Neural-network predictions (not first-principles results):

Task: estimate the ML-DFT (r2SCAN) result for Ca8Rh2Ag3 intermetallic [Cmmm].
Answer: reflectance at 550 nm 62 %

Task: estimate the ML-DFT (r2SCAN) result for manganese yttrium sulfide (MnY6S4) [Cmcm].
Answer: reflectance at 550 nm 44 %

Q: What does ML-DFT (r2SCAN) give for V6NiAu intermetallic [Pm-3]?
A: The reflectance at 550 nm is 65 %.

Q: What does ML-DFT (r2SCAN) give for calcium niobium gallium antimonide (Ca3NbGa2Sb) [P4/nmm]?
A: The reflectance at 550 nm is 43 %.